Machine-learning estimates, not calculations

Task: estimate the ML-estimated r2SCAN+rVV10 result for Fd-3m MgCu2(111) on P63/mmc SrCuAs(11-20) (remark: this method failed a lab check: work of separation).
Answer: work of separation 1.97 J/m²

Task: estimate the ML-estimated r2SCAN+rVV10 result for a film of cubic TaN(100) on cubic Rh₂P(100).
Answer: work of separation 3.96 J/m²

Q: What does ML-estimated r2SCAN+rVV10 give for a film of cubic Mo(110) on hexagonal Hf₃Al₃C₅(0001)?
A: The work of separation is 3.59 J/m².

Q: What does ML-estimated r2SCAN+rVV10 give for a film of cubic NbN(100) on orthorhombic V₂B₃(010)?
A: The work of separation is 5.9 J/m².